Estimates for ideal, clean interfaces

Fd-3m Y₂Ti₂O₇(100) with a Fm-3m Th(100) overlayer by ML-predicted r2SCAN+rVV10 (remark: this method failed a lab check: work of separation) → ideal work of separation 1.9 J/m²
P6/mmm BaAg₅(0001) with a P6₃/mmc Zn(0001) overlayer by ML-predicted r2SCAN+rVV10 → ideal work of separation 1.6 J/m²
I41/amd Mo2N(001) on P4/mcc NbTe4(100) by ML-predicted r2SCAN+rVV10 → ideal work of separation 1.7 J/m²
P4/nmm BaHfN₂(001) with an I4/mcm Hf₂Si(001) overlayer by ML-predicted r2SCAN+rVV10 (remark: this method failed a lab check: work of separation) → ideal work of separation 0.9 J/m²
R-3m KErTe2(0001) on F-43m SiC(110) by ML-predicted r2SCAN+rVV10 → ideal work of separation 0.4 J/m²
F-43m BP(110) with a R-3 CaPtF₆(12-32) overlayer by ML-predicted r2SCAN+rVV10 → ideal work of separation 0.7 J/m²
Ca(001) bonded to Mo₂N(100) by ML-predicted r2SCAN+rVV10 (remark: this method has passed no lab check, and failed one on pairs that react) → ideal work of separation 1.9 J/m²
Immm RbO(011) with an I-42d CaGeN₂(110) overlayer by ML-predicted r2SCAN+rVV10 → ideal work of separation 0.5 J/m²
I4/mmm In(101) with a P4/nmm InBi(001) overlayer by ML-predicted r2SCAN+rVV10 → ideal work of separation 0.6 J/m²
Pm-3m YPt₃(100) with a Pnma TiB(001) overlayer by ML-predicted r2SCAN+rVV10 → ideal work of separation 4.8 J/m²
P63/mmc WB2(0001) on F-43m ZnSe(111)A by ML-predicted r2SCAN+rVV10 (remark: this method failed a lab check: work of separation) → ideal work of separation 2.1 J/m²
Fd-3m MgAl₂O₄(110) with a Pbam Bi₂Al₄O₉(010) overlayer by ML-predicted r2SCAN+rVV10 → ideal work of separation 0.8 J/m²
P-3m1 Er₂O₂Se(0001) with an Im-3m Na(111) overlayer by ML-predicted r2SCAN+rVV10 (remark: this method failed a lab check: work of separation) → ideal work of separation 0.8 J/m²
I4/mcm Ni2B(110) on P-6m2 TaN(10-11) by ML-predicted r2SCAN+rVV10 → ideal work of separation 4.4 J/m²
R-3c NaNO₃(0001) with a R3m GeTe(11-20) overlayer by ML-predicted r2SCAN+rVV10 → ideal work of separation 0.2 J/m²
Fd-3m Si(100) with a Fd-3m NdMg₂(100) overlayer by ML-predicted r2SCAN+rVV10 (remark: this method failed a lab check: work of separation) → ideal work of separation 2.7 J/m²